# Surrogate-model predictions for materials that may not exist

Task: estimate the ML-r²SCAN with HSE06 band edges result for Nb replacing Mo (NbMo) in NdMoO4Br in P-1 (remark: further charges may be stable; 4f levels left out).
Answer: acceptor ionization energy (0/1-) 0.82 eV

Task: estimate the ML-r²SCAN+rVV10 result for SiO2-BaO-Al2O3 glass (molar ratio 78.1:15:7) (remark: a learned potential made the glass).
Answer: mass density (ρ) 2.86 g/cm^3

Q: What does ML-r²SCAN+rVV10 give for bilayer CaB2N2H10 (remark: this method failed a lab check)?
A: The W_sep is 0.277 J m⁻².

Task: estimate the ML-r2SCAN result for Sc4Pt2Hf in P4/mmm.
Answer: predicted energy band gap 0.00 eV

Q: What does ML-r2SCAN give for the (110) surface of MgSc2O4 in Pna21?
A: The IP is 5.83 eV.

Task: estimate the ML-r²SCAN+rVV10 result for InSnSbTe in R3m.
Answer: predicted energy band gap 0.00 eV

Task: estimate the ML-r2SCAN result for amorphous SiO2/HfO2 with a mixed-oxide dipole layer (75% Lu, 25% Y) (remark: a learned potential made the glass; this method failed a lab check; the HfO2 is largely crystalline).
Answer: change in threshold voltage -0.270 V

Task: estimate the ML model of a dielectric-dependent hybrid + spin-orbit coupling result for a barium titanate/Ba0.5Sr0.5TiO3 heterostructure on a (001) SrTiO3 substrate (remark: this method failed a lab check).
Answer: barrier height for electrons going from BaTiO3 to Ba0.5Sr0.5TiO3 0.02 eV